Surrogate-model predictions

[estimated HSE06] hafnium zirconate (Pc, no. 7), Ga-Sb pair (Ga_Zr–Sb_Hf), ordered alloy phase (remark: shallow levels aren't counted): transition level above valence band (0/-2) = 4.05 eV
[surrogate HSE06] zinc blende SiGe, Cu-Li pair (Cu_i–Li_i), ordered alloy phase: binding energy (positive if they attract) (Cu_i(-1) + Li_i(+1) → Cu_i–Li_i(0)) = 0.73 eV
[ML-HSE06] diamond cubic Si (Fd-3m), interstitial Co next to interstitial K: binding energy (positive if they attract) (between neutral defects) = 0.2 eV
[surrogate HSE06] ceria (CeO2) (Fm-3m), interstitial Cu next to interstitial Cu (remark: shallow levels aren't counted): transition level above valence band (+4/+3) = 1.5 eV
[ML-predicted HSE06] rhombohedral perovskite lanthanum aluminium oxide, P-Sr pair (P_O–Sr_La) (remark: shallow levels aren't counted): transition level above valence band (+4/+2) = 1.58 eV
[ML-predicted HSE06] 4H-carborundum, Si-vacancy pair (Si_C–V_Si) (remark: shallow levels aren't counted): transition level above valence band (+2/+1) = 0.34 eV
[ML-estimated HSE06] monoclinic ZrO2 (P21/c), Al on Zr's site next to In on Zr's site (remark: shallow levels aren't counted): transition level above valence band (0/-2) = 1.51 eV
[ML-predicted r2SCAN] C54 Si2Ti (No. 70), K–vacancy pair moving on the Ti sublattice: migration barrier = 3.48 eV
[surrogate HSE06] MgO (Fm-3m), Ge on Mg's site next to interstitial Mn: binding energy (positive if they attract) (Ge_Mg(+2) + Mn_i(+4) → Ge_Mg–Mn_i(+6)) = -2.71 eV
[estimated r2SCAN] orthorhombic yttrium(III) fluoride (Pnma, no. 62), interstitial Ge (Ge_i) diffusion, q = 0: migration barrier = 0.72 eV
[estimated HSE06] zinc telluride, Al-Nb pair (Al_Zn–Nb_Zn): binding energy (positive if they attract) (Fermi level at the conduction band's bottom) = 0.41 eV
[ML-estimated HSE06] zinc monoxide, C-N pair (C_O–N_O): binding energy (positive if they attract) (C_O(0) + N_O(-1) → C_O–N_O(-1)) = 0.46 eV